Surrogate-model predictions

Within ML-estimated HSE06, a vacant Hf site and the La_Hf substitutional defect on neighbouring sites in monoclinic HfO2 [P21/c] is found to have a binding energy (positive if they attract) (La_Hf(-1) + v_Hf(-2) → La_Hf–v_Hf(-3)) of 0.77 eV.
The Nb_Si-V_Si pair carrying total charge 0 in SiC (4H) was studied in surrogate r2SCAN, where its activation energy for migration equals 5.12 eV.
A vacancy of Mg next to a vacancy of Mg in MgO [Fm-3m] was studied in estimated HSE06, where its neutral complex dissociation energy equals 1.71 eV.
Within surrogate HSE06, substitutional calcium on the zinc sublattice paired with antimony substituting for zinc in wurtzite ZnO [P63mc] (remark: shallow levels aren't counted) is found to have a ε(+3/+2) above the valence band maximum of 1.52 eV.
Ti on Al's site next to interstitial Cl in wurtzite AlN was studied in surrogate HSE06, where its reaction energy gain for Ti_Al(+1) + Cl_i(-1) → Ti_Al–Cl_i(0) equals 1.5 eV.
Within ML-predicted r2SCAN, substitutional Mo on the Si sublattice diffusing with a Si vacancy in CoSi2 (fluorite-type) is found to have a long-range migration barrier of 2.17 eV.
Within ML-predicted HSE06, F on O's site next to interstitial O in baddeleyite (ZrO2) is found to have a binding energy (positive if they attract) (Fermi level at mid-gap) of 1.12 eV.
A selenium atom occupying a sulfur site beside aluminum in place of one tungsten atom in 2H-WS2 [P63/mmc] was studied in ML-predicted HSE06, where its binding energy (positive if they attract) (Al_W(-1) + Se_S(0) → Al_W–Se_S(-1)) equals 0.02 eV.